Machine-learned estimates follow: all values approximate what the named method would give, and none is a calculation or measurement. Some random noise has been added.

With ML-estimated r2SCAN meta-GGA, the relaxed work of adhesion for a film of In(101) on NbB(010) with 4.4 atoms/nm² of N at the interface (remark: not checked against measurements) is about 1.2 J/m².
Property: incremental interstitial binding energy; system: the Sc_i defect held at a vacancy whose nearest neighbours include one Al in Si (silicon) (remark: all defects neutral); ML-estimated HSE06 hybrid DFT value: about 2.71 eV.
Our ML-estimated HSE06 hybrid DFT estimate of the complex binding energy (neutral defects, > 0 is attractive) for Sb substituting for In adjacent to As substituting for P in InP is 0.3 eV.
The binding energy that ML-estimated HSE06 hybrid DFT assigns to one F atom in place of a host Se atom as a nearest neighbour of As on the W sublattice in WSe2 monolayer (remark: all defects neutral) is about 2.5 eV.
The relaxed separation work (lower of the values for leaving the impurity on the film or on the substrate) obtained with ML-estimated r2SCAN meta-GGA for the interface between Co(0001) and rutile-structured TiO2(100) containing F impurities at 1.1e15 cm⁻² (remark: not checked against measurements) is 0.56 J/m².
For Re(0001)/WO3(010) with O at 8.1 atoms per nm² between film and substrate (remark: this method failed a lab check: a work of adhesion's change between two substrates), the ML-estimated r2SCAN+rVV10 film-substrate work of separation (including relaxation, with the impurity remaining on the surface where it is more stable) is 0.6 J/m².
In ML-estimated r2SCAN+rVV10, the work of separation (relaxed, with the impurity staying on whichever surface gives the lower energy) associated with the Y(0001)/YF3(010) junction incorporating 3.6 atoms of F per square nanometre (remark: this method failed a lab check: a work of adhesion's change between two substrates) is 0.9 J/m².
Based on ML-estimated HSE06 hybrid DFT, the binding energy Eb for neutral pair from neutral constituents (positive = bound) for B on Si's site next to interstitial Zr in diamond cubic Si (Fd-3m) is estimated at 1.7 eV.
System: the Mo_{i}–Mn_{i} center in CuAu-I ordered InGaAs2 (P-4m2, ordered alloy structure); functional: ML-estimated HSE06 hybrid DFT; association energy (neutral pair from neutral constituents, energy released on pairing): about 2.4 eV.
The ML-estimated HSE06 hybrid DFT number for the E_bind (positive if bound) for neutral defects of Li on Ge's site next to interstitial Au in diamond-cubic Ge (Fd-3m) is 2.6 eV.
The ML-estimated HSE06 hybrid DFT result for the defect-pair binding energy of one Cd atom in place of a host Te atom immediately neighbouring As substituting for Mo in MoTe2 monolayer (remark: all defects neutral) is 1.9 eV.
We report the ML-estimated HSE06 hybrid DFT binding energy (positive if they attract) (between neutral defects) for the sodium-hydrogen pair (Naᵢ–H_O) in θ-Al₂O₃ as about 2.5 eV.
Based on ML-estimated HSE06 hybrid DFT, the E_b (neutral defects, energy cost of separating the pair) for Cl on N's site next to interstitial F in BN (F-43m) is estimated at 3.47 eV.
Q: What is the ML-estimated HSE06 hybrid DFT pairing energy for neutral defects (> 0 is attractive) for substitutional rhenium adjacent to substitutional gold in diamond-cubic germanium? A: 0.1 eV.
In the case of one O atom adsorbed on the sheet adjacent to a single Mo vacancy in MoSe2 monolayer (remark: all defects neutral), the pairwise binding energy from ML-estimated HSE06 hybrid DFT is about 1.6 eV.
The value we adopt for the ML-estimated r2SCAN meta-GGA minimum segregation energy (interface minus semiconductor interior, at the most favourable site) of the ZrOs/Si(001) heterointerface hosting Mg on the Si sublattice (remark: an idealized interface) is -2.58 eV.
In the case of an interstitial Pd atom located at the SiGe(001)/CaGe boundary (remark: an idealized interface), the dopant segregation energy (best interface site relative to the semiconductor interior, negative if the interface is preferred) from ML-estimated r2SCAN meta-GGA is -0.7 eV.
For the binding energy Eb (positive = bound) for neutral pair from neutral constituents for the Ta-Ca pair (Taᵢ–Ca_Zr) in baddeleyite (ZrO₂), the ML-estimated HSE06 hybrid DFT value is 6.2 eV.
